Calculated results with some random noise added

approximate HSE06 hybrid DFT gives a pair made of a F-for-O substitution and an Al-for-Hf substitution (FO–AlHf) in monoclinic hafnium oxide a binding energy of the complex (> 0 is attractive) for (Al_{Hf}–F_{O})^0 formed from Al_{Hf}^- + F_{O}^+ of 0.44 eV.
approximate HSE06 hybrid DFT predicts that a pair made of H in an interstitial position and an O-for-C substitution (H_{i}–O_{C}) in 3C-silicon carbide has a binding energy of the complex (> 0 is attractive) for Fermi energy at the conduction band edge of 1.5 eV.
approximate HSE06 hybrid DFT gives a pair made of an O-site vacancy and a F-for-O substitution (VO–FO) in corundum (alumina) a binding energy of the complex (> 0 is attractive) for (F_{O}–V_{O})^2+ formed from F_{O}^+ + V_{O}^+ of -0.3 eV.
approximate HSE06 hybrid DFT predicts that Al on Si's site next to Ge on Si's site in α-quartz SiO2 (P3221) has a (0/-) charge transition level above the VBM of 1.28 eV.
approximate HSE06 hybrid DFT predicts that a pair made of a Nb-for-Zr substitution and a Ge-for-Zr substitution (NbZr–GeZr) in monoclinic zirconia (P21/c) has a (-/2-) charge transition level above the VBM of 4.51 eV.
approximate HSE06 hybrid DFT gives Be migration by the vacancy mechanism in GaN (P63mc) (wurtzite, on Ga's site, paired with a vacancy of Ga, charge -4) (remark: The guest and the vacancy have formal charges of one sign, so they may repel, and be kept together only by the definition) an Em in the (0 0 1) plane of 1.59 eV.
approximate HSE06 hybrid DFT gives a pair made of a N-for-O substitution and an Al-for-Ge substitution (NO–AlGe) in quartz-type germanium dioxide a binding energy of the complex (> 0 is attractive) for Fermi energy at mid-gap of -0.23 eV.